Machine-learning estimates, not calculations

At the estimated HSE06 level, the Ti_Ga substitutional defect in the first coordination shell of Na occupying one Ga site in InGaZnO4 (space group P2/m) (an ordered alloy) (remark: shallow levels aren't counted) shows a thermodynamic charge transition level (0/-1) from the valence band of 0.67 eV.